Calculated results with some random noise added

approximate HSE06 run on diamond-cubic Ge in Fd-3m, cubic, substitutional As adjacent to a H interstitial (As_Ge–H_i) finished: binding energy of the complex (energy cost of separating the pair) for neutral pair from neutral constituents = 0.63 eV
approximate HSE06 run on hexagonal GaN, In replacing Ga adjacent to P replacing N (In_Ga–P_N) finished: binding energy of the complex (energy cost of separating the pair) for (In_Ga–P_N)^{+} from In_Ga^{0} + P_N^{+} = -0.06 eV
approximate HSE06 run on wurtzite AlN in P63mc, B on Al's site next to Mg on Al's site finished: binding energy of the complex (energy cost of separating the pair) for EF at the VBM = 0.58 eV
approximate HSE06 run on monoclinic HfO2 in P21/c, monoclinic, Ba replacing Hf adjacent to Ca replacing Hf (Ba_Hf–Ca_Hf) finished: binding energy of the complex (energy cost of separating the pair) for (Ba_Hf–Ca_Hf)^{4-} from Ba_Hf^{2-} + Ca_Hf^{2-} = -0.41 eV
approximate HSE06 run on baddeleyite (ZrO2), La replacing Zr adjacent to a F interstitial (La_Zr–F_i) (remark: the host may rearrange around La_Zr–F_i(0); the host may rearrange around F_i(0); F_i can rearrange into a lower defect) finished: binding energy of the complex (energy cost of separating the pair) for neutral pair from neutral constituents = 2.14 eV
approximate HSE06 run on 4H-SiC, Al replacing Si adjacent to Be replacing Si (Al_Si–Be_Si) finished: binding energy of the complex (energy cost of separating the pair) for (Al_Si–Be_Si)^{-} from Al_Si^{-} + Be_Si^{0} = 0.31 eV
approximate HSE06 run on α-Al2O3 in R-3c, rhombohedral, Ca replacing Al adjacent to Ca replacing Al (Ca_Al–Ca_Al) finished: binding energy of the complex (energy cost of separating the pair) for (Ca_Al–Ca_Al)^{2-} from Ca_Al^{-} + Ca_Al^{-} = -0.09 eV
approximate HSE06 run on α-quartz SiO2 in P3221, C on Si's site next to interstitial Na (remark: C_Si–Na_i can rearrange into a lower defect) finished: binding energy of the complex (energy cost of separating the pair) for (C_Si–Na_i)^{2+} from C_Si^{+} + Na_i^{+} = -0.63 eV
approximate HSE06 run on ordered Hf0.5Zr0.5O2 in Pc, monoclinic, Al replacing Hf adjacent to F replacing O (Al_Hf–F_O), ordered mixed crystal finished: binding energy of the complex (energy cost of separating the pair) for neutral pair from neutral constituents = 4.5 eV
approximate HSE06 run on zinc-blende CdTe, Na replacing Cd adjacent to Na replacing Cd (Na_Cd–Na_Cd) finished: binding energy of the complex (energy cost of separating the pair) for EF at the CBM = -0.26 eV
approximate HSE06 run on β-Si3N4 in P63/m, hexagonal, O replacing N adjacent to a N vacancy (O_N–V_N) (remark: the host may rearrange around O_N(0)) finished: binding energy of the complex (energy cost of separating the pair) for (O_N–V_N)^{-} from O_N^{0} + V_N^{-} = 1.77 eV